Estimated by a model fitted to DFT

{"compound": "Hf5Te4 (110) deposited on PbCl2 (001)", "method": "ML-r2SCAN+rVV10", "remark": "this method failed a lab check: work of separation", "work of separation [J/m²]": 0.59}
{"compound": "P63/mmc ZrNi3(10-10) on Pm-3n W(110)", "method": "ML-r2SCAN+rVV10", "work of separation [J/m²]": 5.21}
{"compound": "Ir2P (100) deposited on bcc W (100)", "method": "ML-r2SCAN+rVV10", "work of separation [J/m²]": 6.27}
{"compound": "Fd-3m Co3O4(100) on P4mm PbTiO3(100)", "method": "ML-r2SCAN+rVV10", "work of separation [J/m²]": 2.38}
{"compound": "CuZn (110) deposited on N-terminated Ti3AlN (111)", "method": "ML-r2SCAN+rVV10", "remark": "this method has passed no lab check, and failed one on pairs that react", "work of separation [J/m²]": 2.3}
{"compound": "Zn (0001) deposited on VTc (100)", "method": "ML-r2SCAN+rVV10", "work of separation [J/m²]": 3.54}
{"compound": "Ni3P (100) deposited on InBr (010)", "method": "ML-r2SCAN+rVV10", "remark": "this method failed a lab check: work of separation", "work of separation [J/m²]": 1.28}
{"compound": "YGa2 (11-20) deposited on Ag (111)", "method": "ML-r2SCAN+rVV10", "work of separation [J/m²]": 1.97}
{"compound": "PdAs2 (110) deposited on VB (010)", "method": "ML-r2SCAN+rVV10", "work of separation [J/m²]": 3.58}
{"compound": "orthorhombic BaTiO3 (100) deposited on PbSe (100)", "method": "ML-r2SCAN+rVV10", "work of separation [J/m²]": 0.58}
{"compound": "ZrSi2 (010) deposited on Ni3Sn4 (001)", "method": "ML-r2SCAN+rVV10", "work of separation [J/m²]": 2.45}
{"compound": "Pnma SrSnO3(001) on I-42d CuGaS2(101)", "method": "ML-r2SCAN+rVV10", "work of separation [J/m²]": 1.37}
{"compound": "P-3m1 SrMg2Bi2(10-11) on P41212 TeO2(101)", "method": "ML-r2SCAN+rVV10", "work of separation [J/m²]": 0.88}
{"compound": "Rh (001) deposited on MoSi2 (101)", "method": "ML-r2SCAN+rVV10", "remark": "this method has passed no lab check, and failed one on pairs that react", "work of separation [J/m²]": 5.11}
{"compound": "ScVO4 (100) deposited on BiPO4 (0001)", "method": "ML-r2SCAN+rVV10", "work of separation [J/m²]": 0.86}
{"compound": "Ta2Se3 (10-1) deposited on GaAs (110)", "method": "ML-r2SCAN+rVV10", "remark": "this method failed a lab check: work of separation", "work of separation [J/m²]": 0.33}
{"compound": "V3B4 (112) deposited on TiSi2 (010) (Fddd)", "method": "ML-r2SCAN+rVV10", "work of separation [J/m²]": 3.55}
{"compound": "Fm-3m Pt(110) on Pm-3m NbIr3(100)", "method": "ML-r2SCAN+rVV10", "work of separation [J/m²]": 5.34}
{"compound": "MgNb2O6 (100) deposited on Ca2SnO4 (010)", "method": "ML-r2SCAN+rVV10", "work of separation [J/m²]": 2.18}
{"compound": "Pm-3m MgAg(100) on I-4 Cu2ZnSnS4(001)", "method": "ML-r2SCAN+rVV10", "remark": "this method failed a lab check: work of separation", "work of separation [J/m²]": 1.92}
{"compound": "Pt (111) deposited on NbGe2 (0001)", "method": "ML-r2SCAN+rVV10", "work of separation [J/m²]": 4.7}
{"compound": "LaTe (100) deposited on MoN (10-10)", "method": "ML-r2SCAN+rVV10", "work of separation [J/m²]": 1.78}
{"compound": "Ir4Si5 (001) deposited on Na (100)", "method": "ML-r2SCAN+rVV10", "work of separation [J/m²]": 1.46}
{"compound": "Pnma PtSi(100) on P63/mmc Tm(0001)", "method": "ML-r2SCAN+rVV10", "work of separation [J/m²]": 4.27}
{"compound": "TaN (10-10) (P-62m) deposited on V3B2 (110)", "method": "ML-r2SCAN+rVV10", "work of separation [J/m²]": 4.92}
{"compound": "Mo2C (111) deposited on TaB (010)", "method": "ML-r2SCAN+rVV10", "work of separation [J/m²]": 5.13}
{"compound": "Nb3Si2 (100) deposited on PaIr3 (111)", "method": "ML-r2SCAN+rVV10", "work of separation [J/m²]": 4.18}
{"compound": "NbRu (101) deposited on Mo3B2 (201)", "method": "ML-r2SCAN+rVV10", "work of separation [J/m²]": 5.05}
{"compound": "P-62m Pt2Ge(11-21) on I-4 Ti3Ge(101)", "method": "ML-r2SCAN+rVV10", "work of separation [J/m²]": 4.25}
{"compound": "Nb3Au (100) deposited on Bi2Ru2O7 (111)", "method": "ML-r2SCAN+rVV10", "work of separation [J/m²]": 4.19}
{"compound": "Cu3Al (100) deposited on PtGe (101)", "method": "ML-r2SCAN+rVV10", "work of separation [J/m²]": 2.83}
{"compound": "HfIr3 (111) deposited on Cr2AlC (0001)", "method": "ML-r2SCAN+rVV10", "work of separation [J/m²]": 6.28}